Estimates, from a fitted model

Columns: ML-estimated second-order elastic constant C12 [gigapascals]; ML-estimated formation enthalpy [eV/atom]; ML-estimated highest optical mode frequency [meV]; ML-estimated volume per atom V₀ [Å³]; ML-estimated temperature of fusion [K]
ScAsO4: 72 -2.58 113 11.3 1714
Hf3Zn2PtO10: 150 -2.74 91.8 11.5 1959
Ti0.29V0.71: 110 -0.02 37.1 15.0 1691
Mo$_{2}$WO$_{6}$: 240 -2.06 94.6 11.0 1918